Estimated by a model fitted to DFT

estimated r²SCAN predicts that migration of the H interstitial in zinc-blende boron arsenide (charge state +1) has a migration barrier of 0.59 eV.
ML-predicted r²SCAN gives migration of the F interstitial in rutile titania (charge state -1) a migration barrier of 0.36 eV.
ML-predicted r²SCAN predicts that Ga migration by the interstitial mechanism in Ge [Fd-3m] (diamond-cubic, charge -1) has a migration barrier of 0.82 eV.
ML-estimated r²SCAN predicts that v_Si-mediated O_Si diffusion in 3C-silicon carbide (charge state +2) has a migration barrier of 7.39 eV.
ML-r²SCAN gives migration of the C interstitial in zinc-blende ZnSe (charge state -1) a migration barrier of 0.88 eV.
ML-r²SCAN predicts that migration of the vanadium interstitial in bixbyite yttria (charge state +1) has a migration barrier of 1.79 eV.
ML-predicted r²SCAN predicts that Si migration by the interstitial mechanism in ZrO2 [P42/nmc] (tetragonal, charge 0) has a migration barrier of 1.31 eV.
surrogate HSE predicts that C migration by the vacancy mechanism in BeO [P63mc] (wurtzite, on O's site, paired with a vacancy of O, charge +2) has a migration barrier of 2.87 eV.
ML-predicted HSE predicts that Sb migration by the interstitial mechanism in ZrSiO4 [I41/amd] (zircon-type, charge 0) has a migration barrier of 0.45 eV.
estimated HSE predicts that v_Ge-mediated Be_Ge diffusion in rutile germania (charge state -6) has a migration barrier of 2.2 eV.
surrogate r²SCAN gives v_Mg-mediated P_Mg diffusion in rock-salt magnesia (charge state +1) a migration barrier of 3.06 eV.
ML-HSE predicts that Ta migration by the interstitial mechanism in Al2O3 [C2/m] (θ-phase, charge +5) has a migration barrier of 2.32 eV.
estimated r²SCAN predicts that As migration by the vacancy mechanism in Ga2O3 [C2/m] (β-phase, on Ga's site, paired with a vacancy of Ga, charge -1) has a migration barrier of 3.22 eV.
ML-predicted r²SCAN gives migration of the Se interstitial in hexagonal lanthana (charge state 0) a migration barrier of 0.75 eV.
ML-estimated r²SCAN predicts that migration of the Pd interstitial in polar orthorhombic hafnia (charge state +1) has a migration barrier of 1.73 eV.
ML-predicted r²SCAN gives v_Ga-mediated Zr_Ga diffusion in zinc-blende gallium antimonide (charge state -1) a migration barrier of 1.97 eV.
ML-r²SCAN gives H migration by the interstitial mechanism in SiO2 [P3221] (α-quartz, charge -1) a migration barrier of 0.73 eV.
ML-predicted r²SCAN gives Re migration by the interstitial mechanism in GaAs [F-43m] (zinc-blende, charge +1) a migration barrier of 1.18 eV.
surrogate HSE predicts that migration of the Co interstitial in zinc-blende cadmium telluride (charge state +3) has a migration barrier of 0.78 eV.
ML-predicted r²SCAN gives migration of the O interstitial in bulk 2H-molybdenum disulphide (charge state 0) a migration barrier of 1.42 eV.
ML-r²SCAN predicts that v_Si-mediated Cu_Si diffusion in orthorhombic nickel monosilicide has a migration barrier of 1.68 eV.
ML-estimated r²SCAN gives migration of the Pd interstitial in diamond-cubic carbon (charge state +2) a migration barrier of 3.24 eV.
surrogate r²SCAN predicts that v_As-mediated Cl_As diffusion in zinc-blende aluminum arsenide (charge state -1) has a migration barrier of 2.77 eV.
ML-r²SCAN gives migration of the Si interstitial in rutile stannic oxide (charge state 0) a migration barrier of 0.82 eV.
surrogate HSE predicts that Pd migration by the interstitial mechanism in YF3 [Pnma] (orthorhombic, charge 0) has a migration barrier of 0.68 eV.
ML-estimated r²SCAN predicts that Mo migration by the vacancy mechanism in TaC [Fm-3m] (rock-salt, on C's site, paired with a vacancy of C) has a migration barrier of 4.2 eV.
ML-predicted r²SCAN gives migration of the Se interstitial in zinc-blende ZnTe (charge state +1) a migration barrier of 0.82 eV.
ML-estimated r²SCAN predicts that migration of the Ti interstitial in zinc-blende indium(III) phosphide (charge state +1) has a migration barrier of 1.32 eV.
ML-HSE predicts that migration of the Ti interstitial in wurtzite gallium(III) nitride (charge state 0) has a migration barrier of 1.85 eV.
ML-predicted r²SCAN predicts that migration of the F interstitial in wurtzite zinc(II) oxide (charge state +1) has a migration barrier of 1.23 eV.
ML-estimated r²SCAN gives migration of the Hf interstitial in zinc-blende gallium(III) phosphide (charge state +1) a migration barrier of 1.91 eV.
ML-estimated r²SCAN predicts that v_Ni-mediated H_Ni diffusion in fcc nickel has a migration barrier of 0.8 eV.